Properties predicted by machine learning for known or invented materials.

| Formula | Symmetry | Functional | Refractive index |
|---|---|---|---|
| Co4Sr3P6O23 | C2/c | ML-HSE06 | 1.70 |
| YK2F5 | Cmcm | ML-r²SCAN and r²SCAN+rVV10 | 1.411 |
| TiZnRbOF5 | Imma | ML-PBE0, of the electrons alone, at long wavelengths | 1.558 |
| BaSeO3 | Cc | ML-r²SCAN, of the electrons alone, at long wavelengths | 1.80 |
| LiPdBF6 | P1 | ML-r²SCAN | 1.531 |
| Bi4Li3H9O12 | Pm | ML-r²SCAN | 2.01 |
| cubic CaF2 | - | ML-r²SCAN | 1.480 |
| AgTi3ScO8 | P-1 | ML-r²SCAN, of the electrons alone, at long wavelengths | 2.30 |
| FeBr2 | C2/m | ML-r²SCAN+U+rVV10 and HSE06 | 1.98 |
| GaInZn3O6 | R3m | ML-HSE06 | 1.94 |
| Li10N3At | P-6m2 | ML-HSE06 | 2.19 |
| SrBrF | Ama2 | ML-r²SCAN and r²SCAN+rVV10 | 1.71 |
| HfGaCoS5 | P-1 | ML-r²SCAN and r²SCAN+rVV10 | 3.05 |
| V2MgSr3O9 | P-3m1 | ML-HSE06 | 2.24 |
| MnZrY3Sb3Se6 | P213 | ML-r²SCAN | 3.60 |
| Nb2O5 | Pmmn | ML-r²SCAN | 2.22 |
| Sn2Ca2AsP3 | C2 | ML-r²SCANh, of the electrons alone, at long wavelengths | 2.87 |
| EuBiBa2O6 | I4/m | ML-PBEsol+U | 2.34 |
| LaPSe | Pnma | ML-r²SCAN | 3.16 |
| HYO2 | Pna21 | ML-r²SCAN, of the electrons alone, at long wavelengths | 1.85 |
| Al3Nd2B3O12 | Fmmm | ML-HSE06 | 1.82 |
| P2Si4O11 | P-1 | ML-r²SCAN+U and HSE06 | 1.546 |
| Ti4K2O9 | C2/m | ML-r²SCANh, of the electrons alone, at long wavelengths | 1.96 |
| Tl3Sb2Cl9 | P-3m1 | ML-r²SCAN and r²SCAN+rVV10 | 2.09 |
| Zn2CaO3 | C2/m | ML-r²SCAN | 2.05 |
| BaGeS2 | R32 | ML-r²SCAN | 2.48 |
| W3HfSe5Cl5 | P1 | ML-r²SCAN, of the electrons alone, at long wavelengths | 2.63 |
| W2V3YO15 | P21/c | ML-HSE06, on the structure from r²SCAN+U+rVV10, of the electrons alone, at long wavelengths | 1.88 |
| In3Cd3Pb3Cs2KS12 | Imma | ML-r²SCAN, of the electrons alone, at long wavelengths | 2.64 |
| Sr3Li4H12WN9 | Pc | ML-HSE06 | 1.88 |
| La2GeTeO8 | I-4 | ML-r²SCAN | 1.98 |
| Al2Ti7Mg9O26 | R-3 | ML-PBE0, of the electrons alone, at long wavelengths | 1.96 |